Values estimated by a neural network (not simulated directly).

Fe7IrO12 (space group No. 146) | ML-r²SCAN+U and HSE06 | electronic dielectric constant: 6.86
TlCu2AsS4 (space group No. 121) | ML-r²SCAN+rVV10 | hole effective mass mh*: 0.85 m_0
TiV2O7 (space group No. 9) | ML-r²SCAN+U | electronic dielectric constant: 4.93
orthorhombic Sr2PdO3 (001) covered by TaN (10-10) [P-6m2] | ML-r²SCAN+rVV10 with HSE06 band edges (remark: this method failed a lab check) | n-SBH: 1.21 eV